{"compound": "NaBaAgSiO4", "space_group": "P2_12_12_1", "system": "F_Si center, at the chemical potential limit most favorable to the defect", "method": "ML-r²SCAN with HSE06 band edges", "remark": "further charges may be stable", "defect formation energy with EF halfway between the VBM and CBM [eV]": 3.38}
{"compound": "KBa4Bi3O", "space_group": "I4/mcm", "system": "Ba_i center, at the chemical potential limit most favorable to the defect", "method": "ML-r²SCAN with HSE06 band edges", "remark": "further charges may be stable", "defect formation energy with EF halfway between the VBM and CBM [eV]": 2.15}
{"compound": "BaAu2GeTe2S2", "space_group": "C2", "system": "N on S's site, in the growth that favours it most", "method": "ML-r²SCAN+rVV10 with HSE06 band edges", "remark": "further charges may be stable", "defect formation energy with EF halfway between the VBM and CBM [eV]": 2.81}
{"compound": "CdZn2Se3", "space_group": "Cc", "system": "N_Se center", "method": "an ML model of the study of a defect (r²SCAN+rVV10, against HSE06's band edges, with one trapped carrier's self-interaction removed)", "remark": "further charges may be stable", "E_form (mid-gap Fermi level, growth conditions favoring the defect) [eV]": 2.17}
{"compound": "BeGaAlTe4", "space_group": "I-4", "system": "Te_i center, at the chemical potential limit most favorable to the defect", "method": "ML-r²SCAN+rVV10 with HSE06 band edges", "remark": "further charges may be stable", "defect formation energy with EF halfway between the VBM and CBM [eV]": 2.48}
{"compound": "Mg2B24C", "space_group": "P-4n2", "system": "Al_C center, at the chemical potential limit most favorable to the defect", "method": "ML-r²SCAN with HSE06 band edges", "remark": "further charges may be stable", "defect formation energy with EF halfway between the VBM and CBM [eV]": 5.91}
{"compound": "CsNa5As2", "space_group": "P3m1", "system": "As on Cs's site, in the growth that favours it most", "method": "ML-r²SCAN+rVV10 with HSE06 band edges", "remark": "further charges may be stable", "defect formation energy with EF halfway between the VBM and CBM [eV]": 1.17}
{"compound": "Sb8Se9S3", "space_group": "P-1", "system": "interstitial H", "method": "an ML model of the study of a defect (r²SCAN+rVV10, against HSE06's band edges)", "remark": "further charges may be stable", "E_form (mid-gap Fermi level, growth conditions favoring the defect) [eV]": 0.92}
{"compound": "Mg5CaO6", "space_group": "C2/m", "system": "Ca on Mg's site, in the growth that favours it most", "method": "ML-r²SCAN with HSE06 band edges", "remark": "further charges may be stable", "defect formation energy with EF halfway between the VBM and CBM [eV]": 0.44}
{"compound": "BaAl(BO3)F2", "space_group": "P-62c", "system": "Ga_Ba center, at the chemical potential limit most favorable to the defect", "method": "ML-r²SCAN with HSE06 band edges", "remark": "further charges may be stable", "defect formation energy with EF halfway between the VBM and CBM [eV]": 2.71}
{"compound": "BaBiAlS4", "space_group": "P2_1/m", "system": "V_S center, at the chemical potential limit most favorable to the defect", "method": "ML-r²SCAN+rVV10 with HSE06 band edges", "remark": "further charges may be stable", "defect formation energy with EF halfway between the VBM and CBM [eV]": 0.76}
{"compound": "V2Pt3Se8", "space_group": "Pbam", "system": "v_V center, at the chemical potential limit most favorable to the defect", "method": "ML-r²SCAN with HSE06 band edges", "remark": "further charges may be stable", "defect formation energy with EF halfway between the VBM and CBM [eV]": 2.41}
{"compound": "Bi3InSn2Se8", "space_group": "C2/m", "system": "P_Sn center, at the chemical potential limit most favorable to the defect", "method": "ML-r²SCAN+rVV10 with HSE06 band edges", "remark": "further charges may be stable", "defect formation energy with EF halfway between the VBM and CBM [eV]": 0.53}
{"compound": "Mg3Al2N4", "space_group": "C2/c", "system": "H_i center", "method": "an ML model of the study of a defect (r²SCAN, against HSE06's band edges)", "remark": "further charges may be stable", "E_form (mid-gap Fermi level, growth conditions favoring the defect) [eV]": 1.10}
{"compound": "BaBiBS4", "space_group": "C2/m", "system": "F on S's site, in the growth that favours it most", "method": "ML-r²SCAN with HSE06 band edges", "remark": "further charges may be stable", "defect formation energy with EF halfway between the VBM and CBM [eV]": 0.26}
{"compound": "Ca2SiO4", "space_group": "P2_1/c", "system": "Na_Ca center, at the chemical potential limit most favorable to the defect", "method": "ML-r²SCAN with HSE06 band edges", "remark": "further charges may be stable", "defect formation energy with EF halfway between the VBM and CBM [eV]": -0.79}